ML-r²SCAN+rVV10 with HSE06 band edges predicts that the monolayer ZrS₂/Ta₂Se interface (remark: this method failed a lab check) has an E_c − E_F at the interface of 0.3 eV.
ML-r²SCAN+rVV10 with HSE06 band edges gives the monolayer Bi₂Te₃/Mo(110) interface (remark: this method failed a lab check) an E_c − E_F at the interface of -0.7 eV.
ML-r²SCAN+rVV10 with HSE06 band edges gives the monolayer WSSe (S side down)/Tl(0001) interface (remark: this method failed a lab check) an E_c − E_F at the interface of 0.2 eV.
ML-r²SCAN+rVV10 with HSE06 band edges gives the monolayer Sb₂Te₃/WSi₂(110) interface (remark: this method failed a lab check) an E_c − E_F at the interface of -0.2 eV.
ML-r²SCAN+rVV10 with HSE06 band edges gives the monolayer WSe₂/VSe₂ interface (remark: this method failed a lab check) an E_c − E_F at the interface of 1.6 eV.
ML-r²SCAN+rVV10 with HSE06 band edges predicts that the monolayer WS₂/CoSi₂(110) interface (remark: this method failed a lab check) has an E_c − E_F at the interface of 0.8 eV.
ML-r²SCAN+rVV10 with HSE06 band edges predicts that monolayer HfS2 on CoSi2(111) (remark: this method failed a lab check) has an E_c − E_F at the interface of 0.4 eV.
ML-r²SCAN+rVV10 with HSE06 band edges gives the monolayer MoTe₂/HfN(100) interface (remark: this method failed a lab check) an E_c − E_F at the interface of 0.5 eV.
ML-r²SCAN+rVV10 with HSE06 band edges gives the monolayer SnSe/TaC(100) interface (remark: this method failed a lab check) an E_c − E_F at the interface of 0.4 eV.
ML-r²SCAN+rVV10 with HSE06 band edges predicts that the monolayer WSi₂N₄/PdTe₂ interface (remark: this method failed a lab check) has an E_c − E_F at the interface of 1.7 eV.
ML-r²SCAN+rVV10 with HSE06 band edges predicts that monolayer SnO on Zn(10-10) (remark: this method failed a lab check) has an E_c − E_F at the interface of 1.8 eV.
ML-r²SCAN+rVV10 with HSE06 band edges gives monolayer InSe on W(110) (remark: this method failed a lab check) an E_c − E_F at the interface of 1.1 eV.
ML-r²SCAN+rVV10 with HSE06 band edges predicts that the monolayer WSe₂/Sb(0001) interface (remark: this method failed a lab check) has an E_c − E_F at the interface of 0.6 eV.
ML-r²SCAN+rVV10 with HSE06 band edges gives monolayer WSi2N4 on Cr(100) (remark: this method failed a lab check) an E_c − E_F at the interface of 0.3 eV.
ML-r²SCAN+rVV10 with HSE06 band edges gives monolayer MoTe2 on Au(111) (remark: this method failed a lab check) an E_c − E_F at the interface of 0.6 eV.
ML-r²SCAN+rVV10 with HSE06 band edges gives the monolayer MoTe₂/ZrN(100) interface (remark: this method failed a lab check) an E_c − E_F at the interface of 0.4 eV.